According to ML-r2SCAN with spin–orbit coupling, triclinic KAgAs4H2S9O2 (space group P-1, No. 2) has a r2SCAN gap with the coupling of 2.11 eV.

According to ML-r2SCAN with spin–orbit coupling, monoclinic GaFe3Ag20F32 (space group C2/m, No. 12) has a r2SCAN gap with the coupling of 0.79 eV.

According to ML-r2SCAN with spin–orbit coupling, trigonal Ba2Al2Te5 (space group P-3m1, No. 164) has a r2SCAN gap with the coupling of 0.42 eV.

At the ML-r2SCAN with spin–orbit coupling level, orthorhombic hafnium molybdate (space group Fmm2, No. 42) shows a r2SCAN gap with the coupling of 3.23 eV.

According to ML-r2SCAN with spin–orbit coupling, tetragonal LiAg2AsS4 (space group P-4m2, No. 115) has a r2SCAN gap with the coupling of 1.09 eV.

At the ML-r2SCAN with spin–orbit coupling level, rhombohedral RbK3Tl4Cl8 (space group R-3m, No. 166) shows a r2SCAN gap with the coupling of 3.68 eV.

According to ML-r2SCAN with spin–orbit coupling, monoclinic Na2BaThSe4 (space group P2/m, No. 10) has a r2SCAN gap with the coupling of 2.04 eV.

According to ML-r2SCAN with spin–orbit coupling, tetragonal Ba2SeS (space group I41/amd, No. 141) has a r2SCAN gap with the coupling of 2.34 eV.